Estimated by a model fitted to DFT

With ML-estimated DFT-HSE06, we obtain for the Sn_Si-B_C associate in 4H-SiC (remark: shallow levels aren't counted) an acceptor level (-1/0) above Ev of 0.93 eV.

Calculations on Br migration by the interstitial mechanism in ZnSe in F-43m (zinc-blende, charge +3) with ML-DFT-r2SCAN yield a migration barrier of 0.99 eV.

With ML-estimated DFT-HSE06, we obtain for the Ni_i-Sn_Ti associate in rutile (TiO2) (remark: shallow levels aren't counted) a donor level (0/+1) below Ec of 0.64 eV.

Calculations on Mg on Zn's site next to Se on O's site in wurtzite ZnO in P63mc with estimated DFT-HSE06 yield a pair binding energy (Mg_Zn× + Se_O• ⇌ (Mg_Zn–Se_O)•, energy released on pairing) of -0.12 eV.

Calculations on the Cu_i-Al_Hf associate in monoclinic HfO2 in P21/c with surrogate DFT-HSE06 yield a pair binding energy (Al_Hf′ + Cu_i• ⇌ (Al_Hf–Cu_i)×, energy released on pairing) of 1.07 eV.

Calculations on S on O's site next to Te on O's site in α-quartz SiO2 in P3221 with ML-estimated DFT-HSE06 (remark: shallow levels aren't counted) yield a double donor level (+1/+2) above Ev of 1.78 eV.

With ML-DFT-HSE06, we obtain for the S_O-S_O associate in bixbyite In2O3 a pair binding energy (S_O•• + S_O•• ⇌ (S_O–S_O)••••, energy released on pairing) of -0.2 eV.

With ML-DFT-HSE06, we obtain for the V_Y-Sb_Y associate in bixbyite Y2O3 a pair binding energy (Sb_Y•• + V_Y× ⇌ (Sb_Y–V_Y)••, energy released on pairing) of 0.89 eV.

Calculations on the W_Ce-Mo_Ce associate in ceria (CeO2) with ML-estimated DFT-HSE06 yield a pair binding energy (Mo_Ce′ + W_Ce× ⇌ (Mo_Ce–W_Ce)′, energy released on pairing) of 0.5 eV.

With ML-DFT-HSE06, we obtain for the In_Zn-Be_Zn associate in cubic ZnTe a pair binding energy (neutral pair from neutral constituents, energy released on pairing) of 0.1 eV.

With surrogate DFT-HSE06, we obtain for the F_i-Si_Mo associate in 2H-MoS2 in P63/mmc (remark: shallow levels aren't counted) a double acceptor level (-2/-1) above Ev of 0.89 eV.

Calculations on the V_N-As_N associate in wurtzite AlN with ML-predicted DFT-HSE06 yield a pair binding energy (As_N× + V_N′ ⇌ (As_N–V_N)′, energy released on pairing) of 1.26 eV.

Calculations on the Ta_Ge-Si_Ge associate in α-quartz GeO2 with ML-DFT-HSE06 yield a pair binding energy (Si_Ge× + Ta_Ge• ⇌ (Si_Ge–Ta_Ge)•, energy released on pairing) of 0.06 eV.

Calculations on the Cr_i-Mg_Al associate in theta-Al2O3 with estimated DFT-HSE06 (remark: shallow levels aren't counted) yield a donor level (0/+1) above Ev of 3.24 eV.

Calculations on the Zn_Ge-Se_Ge associate in diamond-cubic Ge with estimated DFT-HSE06 yield a pair binding energy (Fermi energy at the valence band edge, energy released on pairing) of 1.61 eV.

With ML-DFT-HSE06, we obtain for the P_Ga-Ca_Ga associate in alpha-GaN a pair binding energy (Ca_Ga′ + P_Ga•• ⇌ (Ca_Ga–P_Ga)•, energy released on pairing) of 1.31 eV.

With estimated DFT-HSE06, we obtain for the vanadium interstitial adjacent to the H interstitial in zincblende GaAs in F-43m a pair binding energy (H_i′ + vanadium_i• ⇌ (H_i–vanadium_i)×, energy released on pairing) of 1.36 eV.

Calculations on N-vacancy-assisted migration of N-site Ni in hexagonal TaN in P-6m2 (WC-type) with ML-DFT-r2SCAN yield a migration barrier of 4.32 eV.

Calculations on Cr_i diffusion in rhombohedral YOF in R-3m (rhombohedral, q = +1) with surrogate DFT-r2SCAN yield a migration barrier of 2.09 eV.

With ML-predicted DFT-HSE06, we obtain for the Mn_i-Ge_Zr associate in baddeleyite (ZrO2) (remark: shallow levels aren't counted) a transition level (+3/+4) below Ec of 4.01 eV.

With estimated DFT-HSE06, we obtain for the Na_In-Hf_Ga associate in CuAu-I ordered GaInAs2 (an ordered alloy) a pair binding energy (Fermi energy at the conduction band edge, energy released on pairing) of 0.56 eV.

With ML-estimated DFT-HSE06, we obtain for the V_Be-Cl_O associate in alpha-BeO (remark: shallow levels aren't counted) a transition level (+1/+3) above Ev of 0.52 eV.

With estimated DFT-HSE06, we obtain for the Sn_C-Si_C associate in diamond (C) (remark: shallow levels aren't counted) a double donor level (+1/+2) below Ec of 5.1 eV.

Calculations on the V_In-Lu_Ga associate in monoclinic ZnGaInO4 in P2/m (an ordered alloy) with estimated DFT-HSE06 (remark: shallow levels aren't counted) yield a triple acceptor level (-3/-2) below Ec of 1.43 eV.